Approximate values from a learned model for real and hypothetical materials.

With ML-r2SCAN, we obtain for Cr5Co24Ni16Pt15 (space group F-43m, No. 216) a plasma energy of 3.3 eV. With ML-r2SCAN, we obtain for Cu12In (space group I4/mmm, No. 139) a plasma energy of 6.6 eV. Calculations on Si2BAs (space group C222, No. 21) with ML-r2SCAN yield a plasma energy of 1.3 eV. With ML-r2SCAN, we obtain for Yb3Co (space group Pnma) a plasma energy of 1.4 eV. Calculations on LaCo9Ni3TeS12 (space group P-42m, No. 111) with ML-r2SCAN yield a plasma energy of 1.2 eV. With ML-r2SCAN, we obtain for Pt2Ru (space group P2/m, No. 10) a plasma energy of 6.7 eV. Calculations on HfGa4GeB (space group Pmn2_1, No. 31) with ML-r2SCAN yield a plasma energy of 4.7 eV. Calculations on YZr7Sc2Ni3Ag (space group P1, No. 1) with ML-r2SCAN yield a plasma energy of 1.8 eV.